Estimated by a model fitted to DFT

ML-estimated r²SCAN+rVV10 run on K2HgO2(001)/NaRhO2(10-14) finished: W_sep = 0.42 J/m^2
ML-estimated r²SCAN+rVV10 run on Gd2BiO2(103)/BiCuS2(001) (remark: this method failed a lab check: work of separation) finished: W_sep = 1.01 J/m^2
ML-estimated r²SCAN+rVV10 run on P63/mmc Zr(0001) on Im-3m Fe(110) finished: W_sep = 4.43 J/m^2
ML-estimated r²SCAN+rVV10 run on Fd-3m YRh2(111) on R-3c Al2O3(0001) (remark: this method failed a lab check: work of separation) finished: W_sep = 2.43 J/m^2
ML-estimated r²SCAN+rVV10 run on KBr(100)/Sc2Si2O7(010) finished: W_sep = 0.7 J/m^2
ML-estimated r²SCAN+rVV10 run on CoGa(111)/NaInSe2(10-11) (remark: this method failed a lab check: work of separation) finished: W_sep = 1.42 J/m^2
ML-estimated r²SCAN+rVV10 run on HfTe3(001)/YH2(111) finished: W_sep = 1.2 J/m^2
ML-estimated r²SCAN+rVV10 run on O-terminated PdCoO2(0001) (delafossite type)–Al(111) interface (remark: this method has passed no lab check, and failed one on pairs that react) finished: W_sep = 4.59 J/m^2
ML-estimated r²SCAN+rVV10 run on LaNi2(100)/AlN(10-10) (remark: this method failed a lab check: work of separation) finished: W_sep = 2.41 J/m^2
ML-estimated r²SCAN+rVV10 run on tetragonal MoO2(100)/Ta(100) finished: W_sep = 3.43 J/m^2
ML-estimated r²SCAN+rVV10 run on Cu(111)/Na3P(10-10) (remark: this method failed a lab check: work of separation) finished: W_sep = 0.93 J/m^2
ML-estimated r²SCAN+rVV10 run on monoclinic MoO2(10-1)/WTe2(001) finished: W_sep = 0.3 J/m^2
ML-estimated r²SCAN+rVV10 run on P6/mmm NbB2(10-11) on Cmcm NiB(010) finished: W_sep = 3.15 J/m^2
ML-estimated r²SCAN+rVV10 run on V3Sn(100)/InGaO3(10-12) (remark: this method failed a lab check: work of separation) finished: W_sep = 2.87 J/m^2
ML-estimated r²SCAN+rVV10 run on Sn(101)/HfH2(101) finished: W_sep = 1.84 J/m^2
ML-estimated r²SCAN+rVV10 run on CoAl(110) on TiO2-ended SrTiO3(001) (cubic perovskite structure) (remark: this method failed a lab check: a work of adhesion's change between two substrates) finished: W_sep = 1.48 J/m^2
ML-estimated r²SCAN+rVV10 run on TbMg(111)/YMg(110) finished: W_sep = 1.76 J/m^2
ML-estimated r²SCAN+rVV10 run on AuSn(10-10)/cubic TaN(100) finished: W_sep = 1.26 J/m^2
ML-estimated r²SCAN+rVV10 run on R-3c Ni3C(10-14) on Pm-3n Mo3Si(100) finished: W_sep = 4.98 J/m^2
ML-estimated r²SCAN+rVV10 run on CuAu(001)/Ir2P(100) finished: W_sep = 4.29 J/m^2
ML-estimated r²SCAN+rVV10 run on SrGa4(103)/TiN(100) finished: W_sep = 0.95 J/m^2
ML-estimated r²SCAN+rVV10 run on WC(10-10)/PaAs(100) finished: W_sep = 2.95 J/m^2
ML-estimated r²SCAN+rVV10 run on RhSi(110)/Ag3Sn(100) finished: W_sep = 1.85 J/m^2
ML-estimated r²SCAN+rVV10 run on Ti2GaC(10-10)/YSi(111) finished: W_sep = 1.58 J/m^2
ML-estimated r²SCAN+rVV10 run on ZrS(001)/α-W(110) finished: W_sep = 2.14 J/m^2
ML-estimated r²SCAN+rVV10 run on ZrOS(110)/BaO(100) finished: W_sep = 0.95 J/m^2
ML-estimated r²SCAN+rVV10 run on HoS(100)/t-ZrO2(001) (remark: this method failed a lab check: work of separation) finished: W_sep = 1.28 J/m^2
ML-estimated r²SCAN+rVV10 run on LaCuO3(11-20)/ZnO(11-20) (remark: this method failed a lab check: work of separation) finished: W_sep = 1.38 J/m^2
ML-estimated r²SCAN+rVV10 run on P4/nmm CuMnAs(100) on Pnnm OsSb2(110) (remark: this method failed a lab check: work of separation) finished: W_sep = 1.38 J/m^2
ML-estimated r²SCAN+rVV10 run on TiC(100)/Xe(111) (remark: this method failed a lab check: work of separation) finished: W_sep = 0.18 J/m^2
ML-estimated r²SCAN+rVV10 run on Ag3Sn(100)/AgGaS2(110) (remark: this method failed a lab check: work of separation) finished: W_sep = 0.79 J/m^2
ML-estimated r²SCAN+rVV10 run on SrAg5(0001)/BaF2(111) (remark: this method failed a lab check: work of separation) finished: W_sep = 0.56 J/m^2